Estimates from a network trained on simulations for real and hypothetical materials

[ML-HSE] triclinic VInGaIrF₉ (P-1, #2): electronic permittivity = 2.8
[ML-r²SCAN] MgSnP2 (I-42d): electronic permittivity = 8